Estimates for ideal, clean interfaces

| formula | theory | remark | ideal work of separation [J/m^2] |
|---|---|---|---|
| film of fcc gold(111) on orthorhombic Bi2GeO5(100) | ML-r²SCAN+rVV10 | this method failed a lab check: work of separation | 0.68 |
| film of C15 MgCu2(100) on cubic rubidium bromide (100) | ML-r²SCAN+rVV10 | this method failed a lab check: work of separation | 0.58 |
| film of trigonal CaMg2As2(0001) on cubic indium arsenide (111)A | ML-r²SCAN+rVV10 | - | 0.78 |
| film of chalcopyrite copper aluminum ditelluride (110) on cubic germanium telluride (110) | ML-r²SCAN+rVV10 | - | 0.72 |